formula & symmetry & system & theory & remark & result \\
\hline
BaMgBiSb & I4/mmm & - & ML-r2SCAN+rVV10 & - & smallest intraband plasma frequency 0.34 eV \\
TiSi$_2$(010) (C49 structure)–Re(0001) interface & - & - & ML-r2SCAN+rVV10 & this method failed a lab check & interfacial work of adhesion (bounded above by 2γ of the metal) 4.27 J m-2 \\
Ca$_6$AgTi$_5$ & Immm, orthorhombic & - & ML-r²SCAN & - & position of the reflectivity dip 467 nm \\
SrCu2(BO3)2 & Cmc21 & - & ML-r²SCAN & - & C11 222 GPa \\
PtPd$_3$Si$_2$ & Ibam, orthorhombic & - & ML-r²SCAN & - & imaginary part of the interband dielectric function at 5 eV 7.18 \\
H3TaO4 & P21/c & - & ML-r2SCAN+rVV10 & - & universal anisotropic index 2.41 \\
Ni$_8$Fe$_2$Mn$_8$O$_{25}$ & P1, triclinic & - & ML-r2SCAN+U shifted to the HSE06 gap & - & static refractive index n(0) 2.42 \\
orthorhombic ThTaZnInRh$_4$ & Pmma & - & ML-r²SCAN & - & SOC-corrected cohesive energy 5.37 eV per atom \\
ScTeO2I & P21/m & - & ML-r2SCAN shifted to the HSE06 gap & - & direct absorption edge (α = 10 μm⁻¹) 3.43 eV \\
TiPd8 & I4/mmm & - & ML-r²SCAN & - & imaginary part of the interband dielectric function at 0.75 eV 50.9 \\
Ba2Au2BiAs & P-6m2 & - & ML-r2SCAN+rVV10 & - & energy width ΔE of the hyperbolic window 0.000 eV \\
Ba$_2$H$_3$Cl & P1, triclinic & (010) facet & ML-r²SCAN & - & predicted band gap energy at the crystal face 3.05 eV \\